Estimates, from a fitted model

For each compound: ML-estimated mean atomic volume [Å^3]; ML-estimated formation enthalpy [eV/at.]
Cu₀.₈Ag₀.₂V₅S₈ is 16.91, -1.02
GaTiY₂ is 23.9, -0.42
VZrPr₂O₆ is 12.86, -3.49
Cd₂Li₂S₃O₁₂ is 12.23, -1.77
PdH₄C₃N₂Cl₃ is 14.75, -0.17
Cu₉Rh₃La₂P₇ is 14.74, -0.62
W₃RhTaK₂O₁₄ is 14.25, -2.24
Cu3Rh2SbO9 is 10.46, -1.03